Machine-learning estimates:

Task: estimate the ML-r2SCAN meta-GGA result for amorphous silicon lanthanum magnesium oxide (La/(Si+La+Mg) = 0.26, Mg/(Si+La+Mg) = 0.1) (remark: a learned potential made the glass).
Answer: formation energy per atom (ΔEf) -3.15 eV/atom

Q: What does ML-r2SCAN+D3 give for amorphous Ge48Sb18Se34 (remark: a learned potential made the glass)?
A: The formation energy per atom (ΔEf) is -0.04 eV/atom.

Q: What does ML-r2SCAN meta-GGA give for a-SiTiLaON (28.3 at.% Si, 7.8 at.% Ti, 1.1 at.% La, 40.1 at.% O and 22.6 at.% N) (remark: a learned potential made the glass)?
A: The formation energy per atom (ΔEf) is -2.22 eV/atom.

Q: What does ML-r2SCAN meta-GGA give for amorphous aluminum silicon scandium oxide (Si/(Al+Si+Sc) = 0.3, Sc/(Al+Si+Sc) = 0.17) (remark: a learned potential made the glass)?
A: The formation energy per atom (ΔEf) is -3.15 eV/atom.

Task: estimate the ML-r2SCAN+D3 result for amorphous Si22Sb9Ge17Te39Se13 (remark: a learned potential made the glass).
Answer: formation energy per atom (ΔEf) -0.01 eV/atom

Task: estimate the ML-r2SCAN+D3 result for a-Te-Si-Sb-Se (21 at.% Si, 20 at.% Sb and 16 at.% Se, balance Te) (remark: a learned potential made the glass).
Answer: formation energy per atom (ΔEf) -0.07 eV/atom

Task: estimate the ML-r2SCAN+D3 result for a-Se-Sb-As (24 at.% Sb and 14 at.% As, balance Se) (remark: a learned potential made the glass).
Answer: formation energy per atom (ΔEf) -0.10 eV/atom

Q: What does ML-r2SCAN+D3 give for amorphous Ge28Si22As6S29Ga15 (remark: a learned potential made the glass)?
A: The formation energy per atom (ΔEf) is -0.23 eV/atom.

Q: What does ML-r2SCAN meta-GGA give for a-MgSiON (32.4 at.% Mg, 14.6 at.% Si, 36.1 at.% O and 17 at.% N) (remark: a learned potential made the glass)?
A: The formation energy per atom (ΔEf) is -2.26 eV/atom.

Task: estimate the ML-r2SCAN meta-GGA result for amorphous As89Ti11 oxynitride with 12% N (remark: a learned potential made the glass).
Answer: formation energy per atom (ΔEf) -1.76 eV/atom

Task: estimate the ML-r2SCAN meta-GGA result for amorphous yttrium silicon scandium aluminum oxide (Si/(Y+Si+Sc+Al) = 0.4, Sc/(Y+Si+Sc+Al) = 0.1, Al/(Y+Si+Sc+Al) = 0.07) (remark: a learned potential made the glass).
Answer: formation energy per atom (ΔEf) -3.41 eV/atom

Task: estimate the ML-r2SCAN meta-GGA result for amorphous La62Sb29Ti9 oxide (remark: a learned potential made the glass).
Answer: formation energy per atom (ΔEf) -3.03 eV/atom

Q: What does ML-r2SCAN meta-GGA give for a-YSiNbON (22.1 at.% Y, 11.6 at.% Si, 3.7 at.% Nb, 56.3 at.% O and 6.3 at.% N) (remark: a learned potential made the glass)?
A: The formation energy per atom (ΔEf) is -3.23 eV/atom.

Q: What does ML-r2SCAN+D3 give for amorphous Ga25Te75 (remark: a learned potential made the glass)?
A: The formation energy per atom (ΔEf) is -0.12 eV/atom.

Task: estimate the ML-r2SCAN meta-GGA result for amorphous silicon strontium aluminum oxide (Sr/(Si+Sr+Al) = 0.29, Al/(Si+Sr+Al) = 0.14) (remark: a learned potential made the glass).
Answer: formation energy per atom (ΔEf) -3.10 eV/atom

Task: estimate the ML-r2SCAN meta-GGA result for amorphous silicon aluminum lanthanum titanium oxide (Al/(Si+Al+La+Ti) = 0.27, La/(Si+Al+La+Ti) = 0.23, Ti/(Si+Al+La+Ti) = 0.08) (remark: a learned potential made the glass).
Answer: formation energy per atom (ΔEf) -3.20 eV/atom

Q: What does ML-r2SCAN meta-GGA give for a-SiScON (32.7 at.% Si, 5.3 at.% Sc, 39 at.% O and 22.9 at.% N) (remark: a learned potential made the glass)?
A: The formation energy per atom (ΔEf) is -2.23 eV/atom.

Q: What does ML-r2SCAN meta-GGA give for a-SiSrON (32.2 at.% Si, 3.6 at.% Sr, 56.5 at.% O and 7.7 at.% N) (remark: a learned potential made the glass)?
A: The formation energy per atom (ΔEf) is -2.69 eV/atom.

Task: estimate the ML-r2SCAN meta-GGA result for amorphous silicon lanthanum niobium oxide (Si0.85La0.1Nb0.05O1.975) (remark: a learned potential made the glass).
Answer: formation energy per atom (ΔEf) -3.00 eV/atom

Q: What does ML-r2SCAN meta-GGA give for amorphous Si49Y28Ta16Al7 oxide (remark: a learned potential made the glass)?
A: The formation energy per atom (ΔEf) is -3.18 eV/atom.

Task: estimate the ML-r2SCAN+D3 result for a-As-S-Ge (17 at.% S and 5 at.% Ge, balance As) (remark: a learned potential made the glass).
Answer: formation energy per atom (ΔEf) 0.05 eV/atom

Task: estimate the ML-r2SCAN+D3 result for a-Ge-Se-Si (40 at.% Se and 15 at.% Si, balance Ge) (remark: a learned potential made the glass).
Answer: formation energy per atom (ΔEf) -0.09 eV/atom

Q: What does ML-r2SCAN meta-GGA give for amorphous magnesium aluminum silicon titanium oxide (Al/(Mg+Al+Si+Ti) = 0.22, Si/(Mg+Al+Si+Ti) = 0.13, Ti/(Mg+Al+Si+Ti) = 0.11) (remark: a learned potential made the glass)?
A: The formation energy per atom (ΔEf) is -2.99 eV/atom.

Q: What does ML-r2SCAN meta-GGA give for amorphous Sb84La14Sc2 oxide (remark: a learned potential made the glass)?
A: The formation energy per atom (ΔEf) is -2.02 eV/atom.

Task: estimate the ML-r2SCAN meta-GGA result for a-LaSiTiON (22.5 at.% La, 14.5 at.% Si, 1.1 at.% Ti, 55.7 at.% O and 6.2 at.% N) (remark: a learned potential made the glass).
Answer: formation energy per atom (ΔEf) -3.25 eV/atom

Q: What does ML-r2SCAN+D3 give for a-Te-S (35 at.% S, balance Te) (remark: a learned potential made the glass)?
A: The formation energy per atom (ΔEf) is 0.09 eV/atom.

Task: estimate the ML-r2SCAN meta-GGA result for amorphous As75Sr25 oxide (remark: a learned potential made the glass).
Answer: formation energy per atom (ΔEf) -2.14 eV/atom

Q: What does ML-r2SCAN meta-GGA give for a-SiAlON (23.6 at.% Si, 15.7 at.% Al, 40.7 at.% O and 20 at.% N) (remark: a learned potential made the glass)?
A: The formation energy per atom (ΔEf) is -2.29 eV/atom.

Q: What does ML-r2SCAN+D3 give for a-Se-Te-Ge-Si (29 at.% Te, 24 at.% Ge and 18 at.% Si, balance Se) (remark: a learned potential made the glass)?
A: The formation energy per atom (ΔEf) is -0.10 eV/atom.

Q: What does ML-r2SCAN+D3 give for amorphous Ge15Si10Te64Se11 (remark: a learned potential made the glass)?
A: The formation energy per atom (ΔEf) is 0.01 eV/atom.

Q: What does ML-r2SCAN meta-GGA give for a-SiTiScON (28.3 at.% Si, 7.4 at.% Ti, 1.1 at.% Sc, 43.6 at.% O and 19.6 at.% N) (remark: a learned potential made the glass)?
A: The formation energy per atom (ΔEf) is -2.30 eV/atom.

Task: estimate the ML-r2SCAN meta-GGA result for amorphous silicon titanium yttrium oxide (Ti/(Si+Ti+Y) = 0.3, Y/(Si+Ti+Y) = 0.09) (remark: a learned potential made the glass).
Answer: formation energy per atom (ΔEf) -3.03 eV/atom